# Learned estimates of DFT results for materials that may not exist (not simulated directly)

Within ML-r²SCAN, amorphous Si93H7 at 2.312 g/cm³ (remark: a learned potential made the glass) is found to have an ε(0) of 16.2.